Neural-network predictions for real and hypothetical materials:

## SrNi(TiO3)2 [R-3]
ML-r2SCAN+U results
maximum spin moment within an atomic sphere: 1.71 Bohr magnetons

## Ra6V9Fe3MoO36 [P-1]
ML-r2SCAN+U results
maximum spin moment within an atomic sphere: 4.04 Bohr magnetons

## Na3USn2Se6 [C2/m]
ML-r2SCAN+rVV10 results
maximum spin moment within an atomic sphere: 1.44 Bohr magnetons

## GaVO3 [P21/c]
ML-r2SCAN+U results
maximum spin moment within an atomic sphere: 1.52 Bohr magnetons

## Co3Au2Al [P4/mmm]
ML-r2SCAN results
maximum spin moment within an atomic sphere: 1.93 Bohr magnetons

## VRuB3 [Cmcm]
ML-r2SCAN results
maximum spin moment within an atomic sphere: 0.50 Bohr magnetons

## Na3Ta7Fe2Co3O24 [I-4]
ML-r2SCAN+U results
maximum spin moment within an atomic sphere: 3.30 Bohr magnetons

## MgMnF4 [I41/a]
ML-r2SCAN+U results
maximum spin moment within an atomic sphere: 4.30 Bohr magnetons